Estimates, from a fitted model

# ML-estimated characteristic Debye temperature [kelvin]
Sr0.05Ca2.95Cr2C3O12 570
CoGe₃W₃ [#63] 373
AlNiSn 372
AuGeSb [#160] 199
Mn₁.₉₅V₀.₂Ir₅B₂ 309
TmCuNi2B2 [I4/mmm] 443
GdCuB 314
C₂Pr₂Ru 289
O₂ScTl₃ 151
CeCuRbSe₃ 183
K0.95Ni1.86Se1.96S0.04 207
AsCr₃ 430
As₂BNa₃ 222
CuN₄NiO₄Ti₄ 580
EuGa2Te2 184
Ir₀.₆₃Os₀.₃₇ 435